Estimates for ideal, clean interfaces

## Ni(001) on LiAlO2(100)
surrogate r2SCAN+rVV10 results
remark: this method failed a lab check: a work of adhesion's change between two substrates
ideal work of separation: 0.96 J/m2

## C2/m Sr2Ru3O10(10-1) on Pnma SrRuO3(010)
surrogate r2SCAN+rVV10 results
ideal work of separation: 1.85 J/m2

## Fm-3m Ca(111) on Cmcm BaCu4S3(010)
surrogate r2SCAN+rVV10 results
remark: this method failed a lab check: work of separation
ideal work of separation: 1.82 J/m2

## FeAl3Si2(001) deposited on TiAl(001)
surrogate r2SCAN+rVV10 results
ideal work of separation: 4.07 J/m2

## ScPd3(111) deposited on MnAs(10-10)
surrogate r2SCAN+rVV10 results
ideal work of separation: 2.23 J/m2

## TiSe2(0001) deposited on TiSi2(111) [Fddd]
surrogate r2SCAN+rVV10 results
ideal work of separation: 0.51 J/m2

## Pnma ZrPtGe(001) on R-3m RbHoO2(10-11)
surrogate r2SCAN+rVV10 results
remark: this method failed a lab check: work of separation
ideal work of separation: 1.04 J/m2

## Ti2C(100) deposited on KPrS2(10-14)
surrogate r2SCAN+rVV10 results
remark: this method failed a lab check: work of separation
ideal work of separation: 1.11 J/m2